A fitted model's guesses for known or invented materials

- Cu₃DyBi₂ [No. 164]: ML-DFT-r2SCAN solar energy absorption of an opaque layer 43.4 %
- SnBi₂AsRh₂ [No. 1]: ML-DFT-r2SCAN solar energy absorption of an opaque layer 42.7 %
- SrNiPtBi₂ [No. 11]: ML-DFT-r2SCAN solar energy absorption of an opaque layer 43.8 %
- W₁₀Ga₂C₉ [No. 187]: ML-DFT-r2SCAN solar energy absorption of an opaque layer 48.3 %
- VMo [No. 74]: ML-DFT-r2SCAN solar energy absorption of an opaque layer 33.6 %
- Ho3Pd2Ge3 [Cmcm]: ML-DFT-r2SCAN solar energy absorption of an opaque layer 50.6 %
- La2In [Pnma]: ML-DFT-r2SCAN solar energy absorption of an opaque layer 40.0 %
- Ra₃Sn₄Bi [No. 204]: ML-DFT-r2SCAN solar energy absorption of an opaque layer 52.0 %
- MgCuAuIn [F-43m]: ML-DFT-r2SCAN solar energy absorption of an opaque layer 25.7 %
- Zn₂NiPtN [No. 123]: ML-DFT-r2SCAN solar energy absorption of an opaque layer 44.7 %
- Ca₄Ti₃In [No. 47]: ML-DFT-r2SCAN solar energy absorption of an opaque layer 43.3 %
- Mg₄IrSi [No. 15]: ML-DFT-r2SCAN solar energy absorption of an opaque layer 42.7 %
- MoIr₃Zn₂ [No. 123]: ML-DFT-r2SCAN solar energy absorption of an opaque layer 35.0 %
- Sc5AgZn4 [P4/mmm]: ML-DFT-r2SCAN solar energy absorption of an opaque layer 47.3 %
- SrSiAg [No. 198]: ML-DFT-r2SCAN solar energy absorption of an opaque layer 53.0 %
- VPd2Si3 [Pmc21]: ML-DFT-r2SCAN solar energy absorption of an opaque layer 49.7 %